Estimates, from a fitted model

For each compound: ML-estimated fundamental gap [electron volts]; ML-estimated compression modulus [gigapascals]; ML-estimated Debye characteristic temperature [K]; ML-estimated volume per atom [Å³]; ML-estimated shear modulus [GPa]
Sr3ZnSe2Cl4: 3.77 40.7 240 26.6 20.3
Re3Se7Br6.9Cl0.1: 1.28 17.3 140 27.5 10.2
BaPd2Se4: 1.02 36.7 190 24.9 15.7
Ba2Co4Bi2O11 (Pmmm): 1.07 114 330 12.98 55
Zn0.8Mn0.2S: 3.47 71 320 20.2 28.4
NdZnSb0.8As0.2O: 1.14 75 260 20.1 32.0
CeFeO3: 1.72 166 450 11.97 74
Ba2Zn0.9Mg0.1As2: 1.00 40.5 220 30.3 22.8
Ag2Al2Bi2Cl8O3: 2.93 24.0 170 23.4 9.9
Hf0.97Mn0.03S2: 2.04 38.9 230 22.2 27.4
CdO4SeZn4: 2.25 110 330 14.64 33.2
Zn0.07In0.93Te0.01As0.99: 0.57 59 240 27.5 28.1
NaSc(SO3)2: 5.65 39.5 390 13.82 21.8
LiMnP4O12: 4.92 53 490 12.31 34.8
Cs2NaFeBr6: 1.75 17.6 140 32.7 8.2
K4Ge3Se14: 1.97 16.2 160 29.5 8.7
Mo0.69W0.31S0.52Se1.48: 1.67 51 260 19.60 36.9
S4TiZr: 1.01 41.5 300 20.8 26.3
Rb2Ge0.92Ti0.08Si3O9: 5.51 84 510 13.88 49.3
BaHo2Se4: 2.20 56 220 28.3 28.5
PdS6Zr2: 1.21 41.3 260 20.8 24.7
C2N3O4PRb6S: 3.97 24.5 200 21.3 10.1
Ag2Na2S4Sn: 2.25 30.5 210 23.2 12.4
Ga1.95Cu0.05O3: 4.60 189 560 10.49 79
Na2Sn0.5Ge0.5S3 (Cc, No. 9): 2.82 24.8 230 24.1 10.8
CsSn0.08Ge0.92Br3: 2.36 14.0 140 36.2 7.7
In3Bi6S10I: 1.28 38.2 180 25.8 18.5
CuHgInS3: 1.24 62 210 22.4 21.7
Sn0.01TeAl0.99: 1.95 27.9 200 29.1 15.6
LaSBr: 3.67 48.1 220 28.2 22.1
SiAu0.4Te1.6: 1.01 28.8 160 28.3 13.8
AsFO5Sn3: 2.72 38.5 260 16.33 23.1